{"compound": "Cs4AuSn3", "space_group": "I-4, tetragonal", "system": "Sn vacancy migration, ion charge: 2, path: the easiest", "method": "ML-HSE06 on a learned potential's paths", "E_mig [eV]": 0.9}
{"compound": "Sr3Al2As4", "space_group": "C2/c, monoclinic", "system": "Sr vacancy migration, ion charge: 2, path: the easiest", "method": "ML-r2SCAN+rVV10 on a learned potential's paths", "E_mig [eV]": 0.9}
{"compound": "C7H6N4O2", "space_group": "P21/c, monoclinic", "system": "N vacancy migration, ion charge: 2, path: the easiest", "method": "ML-r2SCAN on a learned potential's paths", "E_mig [eV]": 1.0}
{"compound": "Fe3SnN", "space_group": "Pm-3m, cubic", "system": "N vacancy migration, path: the easiest", "method": "ML-r2SCAN on a learned potential's paths", "E_mig [eV]": 2.8}
{"compound": "Sc3SiB5", "space_group": "R32, rhombohedral", "system": "Si vacancy migration, path: the easiest", "method": "ML-r2SCAN on a learned potential's paths", "E_mig [eV]": 1.9}
{"compound": "P4AgBi", "space_group": "C2/m, monoclinic", "system": "P vacancy migration, path: the easiest", "method": "ML-r2SCAN on a learned potential's paths", "E_mig [eV]": 0.6}
{"compound": "Ba2Sr2As3", "space_group": "I213, cubic", "system": "interstitial As diffusion, ion charge: 2, path: the easiest", "method": "ML-r2SCAN+rVV10 on a learned potential's paths", "E_mig [eV]": 0.6}
{"compound": "Sc2HfCo3", "space_group": "P-3m1, trigonal", "system": "interstitial Sc diffusion, path: the easiest", "method": "ML-r2SCAN on a learned potential's paths", "E_mig [eV]": 0.7}
{"compound": "Ta3Cr3N", "space_group": "Fd-3m, cubic", "system": "N vacancy migration, path: the easiest", "method": "ML-r2SCAN on a learned potential's paths", "E_mig [eV]": 3.3}
{"compound": "Mn2SnTe4", "space_group": "Pnma, orthorhombic", "system": "Mn vacancy migration, path: the easiest", "method": "ML-r2SCAN+rVV10 on a learned potential's paths", "E_mig [eV]": 0.7}
{"compound": "WB2", "space_group": "P63/mmc", "system": "B migration by the interstitial mechanism, path: the easiest", "method": "ML-r2SCAN on a learned potential's paths", "E_mig [eV]": 1.3}
{"compound": "CsTl2NbS4", "space_group": "I-42m, tetragonal", "system": "S vacancy migration, ion charge: -2, path: the easiest", "method": "ML-HSE06 on a learned potential's paths", "E_mig [eV]": 0.5}
{"compound": "AgVO3", "space_group": "Cmcm, orthorhombic", "system": "Ag vacancy migration, ion charge: 3, path: the easiest", "method": "ML-r2SCAN on a learned potential's paths", "E_mig [eV]": 0.4}
{"compound": "TiTaO4", "space_group": "Pmc21, orthorhombic", "system": "O vacancy migration, path: the easiest", "method": "ML-r2SCAN+U on a learned potential's paths", "E_mig [eV]": 0.9}
{"compound": "MgTa4O11", "space_group": "P6322, hexagonal", "system": "O vacancy migration, ion charge: -2, path: the easiest", "method": "ML-HSE06 on a learned potential's paths", "E_mig [eV]": 0.6}
{"compound": "Sc2InC MAX phase", "system": "C vacancy migration, path: the easiest", "method": "ML-r2SCAN on a learned potential's paths", "E_mig [eV]": 2.5}
{"compound": "Hf2Ge3", "space_group": "Pmmn, orthorhombic", "system": "interstitial Ge diffusion, path: the easiest", "method": "ML-r2SCAN on a learned potential's paths", "E_mig [eV]": 0.3}
{"compound": "Bi2Mg9Te6", "space_group": "C2, monoclinic", "system": "Mg vacancy migration, ion charge: 1, path: the easiest", "method": "ML-HSE06 on a learned potential's paths", "E_mig [eV]": 0.7}
{"compound": "ZnZrO3", "space_group": "Pnma, orthorhombic", "system": "O vacancy migration, ion charge: -2, path: the easiest", "method": "ML-r2SCAN on a learned potential's paths", "E_mig [eV]": 0.6}
{"compound": "Sn3W2S9", "space_group": "C2/c", "system": "Sn migration by the vacancy mechanism, charge: 2, path: the easiest", "method": "ML-HSE06 on a learned potential's paths", "E_mig [eV]": 1.0}
{"compound": "Ba2InFeO5", "space_group": "P63/mmc, hexagonal", "system": "interstitial Ba diffusion, ion charge: 2, path: the easiest", "method": "ML-r2SCAN on a learned potential's paths", "E_mig [eV]": 0.6}
{"compound": "YRu2Ga2", "space_group": "I4/mmm, tetragonal", "system": "Ga vacancy migration, path: the easiest", "method": "ML-r2SCAN on a learned potential's paths", "E_mig [eV]": 1.1}
{"compound": "Cu3In", "space_group": "Pm-3m, cubic", "system": "Cu vacancy migration, ion charge: 1, path: the easiest", "method": "ML-HSE06 on a learned potential's paths", "E_mig [eV]": 0.6}
{"compound": "CoRh3", "space_group": "P-6m2, hexagonal", "system": "Rh vacancy migration, path: the easiest", "method": "ML-r2SCAN on a learned potential's paths", "E_mig [eV]": 1.5}
{"compound": "CaSiO3", "space_group": "Pm-3m, cubic", "system": "Si vacancy migration, ion charge: 1, path: the easiest", "method": "ML-HSE06 on a learned potential's paths", "E_mig [eV]": 3.3}
{"compound": "Ca2Pd3O8", "space_group": "C2/m, monoclinic", "system": "interstitial O diffusion, path: the easiest", "method": "ML-HSE06 on a learned potential's paths", "E_mig [eV]": 1.2}
{"compound": "Sr3O2Si3", "space_group": "I4/mmm", "system": "O migration by the vacancy mechanism, charge: -2, path: the easiest", "method": "ML-r2SCAN+rVV10 on a learned potential's paths", "E_mig [eV]": 1.5}
{"compound": "Al6WO12", "space_group": "R-3, rhombohedral", "system": "Al vacancy migration, ion charge: 3, path: the easiest", "method": "ML-HSE06 on a learned potential's paths", "E_mig [eV]": 2.0}
{"compound": "HgCd3Te4", "space_group": "P-43m, cubic", "system": "interstitial Cd diffusion, ion charge: 2, path: the easiest", "method": "ML-r2SCAN+rVV10 on a learned potential's paths", "E_mig [eV]": 0.6}
{"compound": "Ca5Mn2O8", "space_group": "Immm, orthorhombic", "system": "Ca vacancy migration, ion charge: 1, path: the easiest", "method": "ML-r2SCAN on a learned potential's paths", "E_mig [eV]": 1.1}
{"compound": "Fe5Co", "space_group": "P-3m1, trigonal", "system": "interstitial Co diffusion, path: the easiest", "method": "ML-r2SCAN on a learned potential's paths", "E_mig [eV]": 0.4}
{"compound": "NaCdAs", "space_group": "Pnma, orthorhombic", "system": "interstitial Na diffusion, ion charge: 3, path: the easiest", "method": "ML-r2SCAN+rVV10 on a learned potential's paths", "E_mig [eV]": 0.3}